# Surrogate-model predictions for real and hypothetical materials

We ran ML-r2SCAN meta-GGA on RbScSiO4 [P21/m, No. 11] and found that its hole density of states mass is 7 m_e. When Y3BiSe6 [P21/m, No. 11] is calculated with ML-r²SCAN+rVV10, the hole density of states mass is 1.7 m_e. We ran ML-r²SCAN+rVV10 on TlIO3 [R-3, No. 148] and found that its hole density of states mass is 3.1 m_e. When K3Ce2USe6 [C2/m, No. 12] is calculated with ML-r²SCAN+rVV10, the hole density of states mass is 18 m_e.